Values estimated by a neural network for real and hypothetical materials (not simulated directly):

When pyroxene-type BiGaO3(001) on top of monoclinic Y2Si2O7(110) is calculated with ML-r²SCAN+rVV10 (remark: this method failed a lab check), the work per unit area to separate the interface into two free surfaces is 1.21 J m⁻².
We ran ML-r²SCAN+rVV10 on Fm-3m Pb(100) on R-3m BaNiF6(10-10) (remark: this method failed a lab check) and found that its work per unit area to separate the interface into two free surfaces is 1.81 J m⁻².
We ran ML-r²SCAN+rVV10 on hexagonal Ti2AlC(0001) on top of orthorhombic PdP2O6(010) (remark: this method failed a lab check) and found that its work per unit area to separate the interface into two free surfaces is 3.39 J m⁻².
We ran ML-r²SCAN+rVV10 on rhombohedral Ba3Nb2O8(01-12) on top of orthorhombic Na3AgO2(110) (remark: this method failed a lab check) and found that its work per unit area to separate the interface into two free surfaces is 1.01 J m⁻².
When Pnma Cr3C2(001) on R-3m NaErS2(0001) is calculated with ML-r²SCAN+rVV10 (remark: this method failed a lab check), the work per unit area to separate the interface into two free surfaces is 0.58 J m⁻².
When orthorhombic V2MoO8(010) on top of monoclinic La2Si2O7(001) is calculated with ML-r²SCAN+rVV10 (remark: this method failed a lab check), the work per unit area to separate the interface into two free surfaces is 1.28 J m⁻².
We ran ML-r²SCAN+rVV10 on NaCl-type KI(100) on top of monoclinic TaON(100) (remark: this method failed a lab check) and found that its work per unit area to separate the interface into two free surfaces is 0.45 J m⁻².
We ran ML-r²SCAN+rVV10 on cubic Lu2Ti2O7(110) on top of tetragonal Si3Ge(112) [diamond structure (110)] (remark: this method failed a lab check) and found that its work per unit area to separate the interface into two free surfaces is 1.13 J m⁻².